Estimates, from a fitted model

Table. ML-estimated energy gap [electron volts].
Rb1.56Ni0.63Ti7.37O16 (I4/m), 2.55
LiSr0.95Ba0.05CO3F, 6.70
Sr2SmNbO6, 3.86
Hf2Ti2Se9S, 0.54
BaO0.1Ti0.9Se3, 0.27
Br4.7I0.3C4N3 (P21), 4.37
CsGeAsS5, 2.55
Ag1.5Sb0.5O, 1.36
WGa2S6, 2.34
LuZn2AgS4, 2.43
Ga0.15Mg0.77As0.23S0.85, 2.64
Rb2Be2Si2O7, 7.04
Ba2PrTaO6, 4.28
Pb0.97Sr0.03Te, 0.35
Ba2MnAg1.86Se1.92S0.08O2, 1.23
Zn0.42S0.55Ga0.58P0.45, 2.43